Surrogate-model predictions

At the surrogate r2SCAN+rVV10 level, the Co2Si(100)/Ag2O3(010) interface (remark: this method failed a lab check: work of separation) shows a work of separation of 5.55 J/m².

According to surrogate r2SCAN+rVV10, Fm-3m Al(111) on Fm-3m HfB12(100) has a work of separation of 2.69 J/m².

At the surrogate r2SCAN+rVV10 level, the Ti2O3(11-20)/NbB2(10-11) interface shows a work of separation of 1.77 J/m².

According to surrogate r2SCAN+rVV10, Amm2 BaTiO3(010) on P2/c GdTaO4(001) has a work of separation of 1.62 J/m².

At the surrogate r2SCAN+rVV10 level, the hexagonal MoTe2(0001)/YVO4(100) interface shows a work of separation of 0.36 J/m².

At the surrogate r2SCAN+rVV10 level, the MnIr(112)/Bi4Se3(0001) interface shows a work of separation of 1.84 J/m².

According to surrogate r2SCAN+rVV10, the CaHBr(001)/Lu2Si2O7(110) interface has a work of separation of 0.34 J/m².

At the surrogate r2SCAN+rVV10 level, Fm-3m Ni(111) on Cmcm ScGe2(010) shows a work of separation of 3.66 J/m².

At the surrogate r2SCAN+rVV10 level, Fm-3m Rh(110) on Pnma CaSnO3(001) (remark: this method failed a lab check: work of separation) shows a work of separation of 2.08 J/m².

According to surrogate r2SCAN+rVV10, the Co2Si(001)/SrMg2Bi2(10-11) interface (remark: this method failed a lab check: work of separation) has a work of separation of 1.39 J/m².

At the surrogate r2SCAN+rVV10 level, the TaAs(001)/SrO(100) interface (remark: this method failed a lab check: work of separation) shows a work of separation of 0.84 J/m².

At the surrogate r2SCAN+rVV10 level, the GdSb(100)/GdInO3(10-10) interface (remark: this method failed a lab check: work of separation) shows a work of separation of 1.2 J/m².

At the surrogate r2SCAN+rVV10 level, the Si3Ge(112) [diamond structure (110)]/ScPtSb(110) interface shows a work of separation of 2.01 J/m².

According to surrogate r2SCAN+rVV10, the ScPd3(100)/HoTe(100) interface has a work of separation of 2.41 J/m².

At the surrogate r2SCAN+rVV10 level, the RuO2(110)/YB2(10-11) interface shows a work of separation of 3.47 J/m².

At the surrogate r2SCAN+rVV10 level, the Fe(110)/ZrOS(110) interface (remark: this method failed a lab check: work of separation) shows a work of separation of 1.98 J/m².

According to surrogate r2SCAN+rVV10, Fm-3m CaO(100) on P-421m BaS3(001) has a work of separation of 0.32 J/m².

At the surrogate r2SCAN+rVV10 level, I4/mcm Ta2Ni(110) on I4/mcm Ta5Si3(110) shows a work of separation of 5.08 J/m².

According to surrogate r2SCAN+rVV10, the LaAsTe(001)/Cu2ZnSnSe4(100) interface has a work of separation of 1.04 J/m².

At the surrogate r2SCAN+rVV10 level, the LaB6(111)/Ta2C(01-11) interface shows a work of separation of 2.42 J/m².

According to surrogate r2SCAN+rVV10, the Ta2B(001)/ThRh3(100) interface has a work of separation of 6.48 J/m².

According to surrogate r2SCAN+rVV10, the TmOI(001)/trigonal Pr2O3(0001) interface has a work of separation of 0.72 J/m².

At the surrogate r2SCAN+rVV10 level, the CrB(010)/CsCl(100) interface (remark: this method failed a lab check: work of separation) shows a work of separation of 0.68 J/m².

According to surrogate r2SCAN+rVV10, the Ir(001)/calcium hexaboride-structured YB6(111) interface (remark: this method has passed no lab check, and failed one on pairs that react) has a work of separation of 3.86 J/m².

At the surrogate r2SCAN+rVV10 level, the WSi2(110)/HfW2(111) interface shows a work of separation of 5.22 J/m².

According to surrogate r2SCAN+rVV10, the YPt3(111)/YPO4(110) interface (remark: this method failed a lab check: work of separation) has a work of separation of 1.46 J/m².

At the surrogate r2SCAN+rVV10 level, P63/mmc Ru(10-10) on Fd-3m NdMg2(110) shows a work of separation of 3.69 J/m².

At the surrogate r2SCAN+rVV10 level, Be(0001) on Si2N2O(110) (sinoite structure) (remark: this method failed its lab check) shows a work of separation of 1.62 J/m².

At the surrogate r2SCAN+rVV10 level, the InGaP2(100) [zincblende (110)]/AlInP2(112) [zincblende (110)] interface shows a work of separation of 1.95 J/m².

At the surrogate r2SCAN+rVV10 level, Fm-3m TiC(100) on C2/m Nb2Se(100) shows a work of separation of 1.95 J/m².

At the surrogate r2SCAN+rVV10 level, I41/amd YSi2(103) on Pm-3m ZrRu(110) shows a work of separation of 3.1 J/m².

At the surrogate r2SCAN+rVV10 level, the ZrSiS(001)/Cs2S3(010) interface (remark: this method failed a lab check: work of separation) shows a work of separation of 0.31 J/m².